Predictions of a model fitted to DFT for known or invented materials:

formula; symmetry; functional; maximum IR mode intensity [km/mol]
Sr3InP3; Pnma, No. 62; ML-r2SCAN; 762